# Neural-network predictions for known or invented materials (not calculations)

Calculations on SrBeAuSe₂O₇ (P1̄) with ML-r2SCAN shifted to the HSE06 gap yield a refractive index at 589 nm of 2.0.
Calculations on ScAg3 (Pm-3m) with ML-r2SCAN yield a vibrational free energy F_vib at T = 200 K of -9 meV/atom.
With ML-r2SCAN, we obtain for Fe₃Co₃Mo₃RuPt₂ (P3̄) an ε_2^inter(0.75 eV) of 76.
With ML-r2SCAN, we obtain for Zr3IrIn5 (P-62m) a cohesive energy including spin-orbit coupling of 4.3 eV/atom.
Calculations on Li₂Ag₂TiSe₄ (I4̄2m) with ML-r2SCAN shifted to the HSE06 gap yield a photovoltaic efficiency limit of a 0.5 μm film from direct optical transitions of 6 %.
With ML-r2SCAN, we obtain for YTa2Mn3 (P4/mmm) a volume-specific absorption cross-section σ_abs/V of a small sphere in H₂O (700–1350 nm) of 5.3 μm²/μm³.
Calculations on ZnSn₂P₂ (P3̄m1) with ML-r2SCAN yield a net magnetic moment μ of 0.00 μB per atom.
Calculations on AgZnGaF₆ (P3̄1c) (evaluated at temperature T = 300 K) with ML-r2SCAN yield a % of heat-carrying phonon scattering from 4ph processes of 16.
With ML-r2SCAN, we obtain for V₂Ga₂Co₅Rh₂ (Pm) a d ln μ/d ln V of the magnetic moment μ of 1.7.
Calculations on Mg₆NiBi₂ (P6̄2m) with ML-r2SCAN yield a reflectance at 450 nm of 60 %.
With ML-r2SCAN+U, we obtain for Li₃FeIn₂O₆ (C2/m) a formation energy with SOC of -2.0 eV/atom.
Calculations on CsLiZn₂O₃ (P4₂/mnm) with ML-r2SCAN yield a vibrational free energy F_vib at T = 1000 K of -283 meV/atom.
Calculations on Lu₅Ag₂Pt₃Au₈ (P6₃/mcm) with ML-r2SCAN yield a stiffness coefficient c11 of 192 GPa.
Calculations on Ni₁₂Al₃Sb (P4/mmm) with ML-r2SCAN yield a reflectance at 450 nm of 59 %.
Calculations on Al₈At₃H₂₁ (C2) with ML-r2SCAN + spin-orbit coupling yield a SOC-corrected r2SCAN band gap of 3.0 eV.
With ML-r2SCAN, we obtain for YNb₃N₄ (Cmmm) a ρ × λ (best axis) of 7 ×10⁻¹⁶ Ω m².
Calculations on CaMgZn₂BPt (P3̄m1) with ML-r2SCAN yield a plasma frequency along the direction where it is highest of 5.2 eV.
Calculations on Ag3AlP2 (I-42d) (at 300 K) with ML-r2SCAN yield a % of heat-carrying phonon scattering from 4ph processes of 26.
With ML-r2SCAN, we obtain for Th(SeO₄)(OH)₂ (Pnma) a vibrational free energy F_vib at T = 50 K of 115 meV/atom.
Calculations on ordered Mn₃PTe₁.₅Se₀.₅ (C2/m) with ML-r2SCAN+rVV10 yield a K/μ of 1.9.
With ML-r2SCAN, we obtain for Cs₄Mg₄PF₉ (C2/c) a frequency of the highest longitudinal optical (LO) mode at the Γ point of 544 1/cm.
With ML-r2SCAN, we obtain for ordered Sb₃CSe₁.₅S₀.₅ (C2/m) a daylight transmission at 10 nm thickness of 20 %.
With ML-r2SCAN, we obtain for Zn₃In₄ (P6/mmm) a lowest plasmon frequency of 11 eV.
Calculations on the point defect Sm_Ca in Ca₁₁Al₁₄O₃₂ (C2) with ML-r2SCAN with HSE06 band edges (remark: further charges may be stable; 4f levels left out) yield a (+/0) level's depth below the conduction band minimum of 0.1 eV.